1. Hf3ZrC4 in Pm-3m: ML-DFT-r2SCAN solar absorptance of an opaque sample 51.5 %
2. tetragonal Ba2CaCu2Ga4 in P4/mmm, No. 123: ML-DFT-r2SCAN solar absorptance of an opaque sample 39.2 %